monolayer h-BN supported on Bi(0001) by ML-r²SCAN+rVV10 with HSE06 band edges (remark: this method failed a lab check) => n-SBH 2.83 eV
monolayer SnS2 supported on Cd(0001) by ML-r²SCAN+rVV10 with HSE06 band edges (remark: this method failed a lab check) => n-SBH 0.12 eV
monolayer WSSe (S side down) supported on Ta(111) by ML-r²SCAN+rVV10 with HSE06 band edges (remark: this method failed a lab check) => n-SBH 0.69 eV
monolayer MoSe2 supported on Hf(10-10) by ML-r²SCAN+rVV10 with HSE06 band edges (remark: this method failed a lab check) => n-SBH 0.87 eV